{"compound": "Mn2PdAu", "space_group": "I4/mmm, #139", "method": "ML-r2SCAN", "speed of sound (longitudinal) [km/s]": 4.4}